Properties predicted by machine learning (not simulated directly)

ML-r2SCAN run on Bi3Sc on amorphous SiO2 (remark: a learned potential made the glass) finished: unrelaxed work of separation = 0.23 J/m²
ML-r2SCAN run on hexagonal LaAlPd4In2 (P-6m2, hexagonal) finished: plasma frequency = 5.29 eV
an ML model of the study of adsorption in HSE06+D4 (starting from r²SCAN's structures) run on Hf2Au2In (P42/mnm), (103) surface finished: adsorption energy of H by HSE06+D4 = -0.96 eV
ML-HSE06 + spin-orbit coupling run on InAs0.875Sb0.125/Si on InAs(001) (remark: this method failed a lab check) finished: electron barrier from the first layer into the second = -0.05 eV
ML-BEEF-vdW, on RPBE's structures run on monoclinic Nb5N4 (Pm, monoclinic), (010)-oriented surface finished: adsorption energy of H by BEEF-vdW = -0.75 eV
ML-r²SCAN with HSE06 band edges run on NbRh contact on Si(100), with segregated Sr (remark: this method failed a lab check) finished: electron barrier = 0.42 eV
ML-r²SCAN+rVV10 with HSE06 band edges run on tetragonal Ag2MgSnSe4 (I-42m, tetragonal), Al_Sn, in the growth that favours it most (remark: further charges may be stable) finished: formation energy with Fermi level in mid gap = 0.44 eV
ML-r²SCAN+rVV10 run on monoclinic HoPS4 (P21/c, monoclinic), (100)-oriented surface, from the bulk band edges (remark: 4f levels left out) finished: ionization energy = 6.58 eV
ML-r2SCAN run on HfO2/largely disordered AgAu interface (remark: a learned potential made the glass; this method failed a lab check) finished: effective work function = 4.58 eV
ML-r²SCAN+rVV10 run on orthorhombic CaMgTeSe (Cccm, orthorhombic) finished: bulk modulus = 41.1 GPa
ML-r²SCAN+rVV10 run on trigonal SiP2O6F2 (P-3m1, trigonal) finished: mean electron mass = 0.60 m_e
ML-r²SCAN+rVV10 run on amorphous Si-doped HfO2 (3 cation % Si) (remark: a learned potential made the glass) finished: formation energy = -3.71 eV/atom